Formula & Space group & Theory & Result \\
\hline
Li3PSe4 & I-4 & ML-HSE06 & ε$_∞$ 4.5 \\
Al$_2$O$_7$Se$_2$ & P4$_2$/ncm, tetragonal & ML-r2SCAN & high-frequency dielectric constant ε$_∞$ (r2SCAN) 3.2 \\